Estimated by a model fitted to DFT

Compound  Functional  Remark  Work of separation [J/m^2]
fcc Au (100)/CdSb-type ZnAs (001)  surrogate r2SCAN+rVV10  this method failed a lab check: work of separation  1.55
hcp Lu (0001)/hexagonal NbN (10-12)  surrogate r2SCAN+rVV10  -  4.57